Neural-network predictions for real and hypothetical materials.

formula; space group; case; functional; result
Ca₆Fe₄Ge₉Pd₂; No. 139; -; ML-r2SCAN meta-GGA; Debye temp. 331 K
O3-KCrS₂; -; neutral vacant S site, S-rich; ML-r2SCAN+rVV10; net moment change 1.3 μB
Ga₃Pt₄Sn₄; No. 71; -; ML-r2SCAN meta-GGA; electrical resistivity times electron MFP 15 ×10⁻¹⁶ Ω m²
Cs2UCl6; P-3m1; -; ML-r2SCAN+U; F_vib including zero-point energy at 100 K 9 meV/atom
VMoTeSe₃; No. 156; -; ML-r2SCAN+rVV10; largest intraband plasma frequency 0.8 eV
TiAlN₂(001) (P4/mmm) [rock salt (100)] on top of TaTe₄(100) (P4/mcc); -; -; ML-r2SCAN+rVV10; interfacial contact potential -3.1 eV
AgScC4N4; P-43m; -; ML-r2SCAN meta-GGA; total IR intensity 2411 km/mol
Ba₃TiZr₂O₉; No. 5; -; ML-r2SCAN+U and PBEsol+U; maximum thickness-shear-mode (TSM) coupling coefficient k² 3 %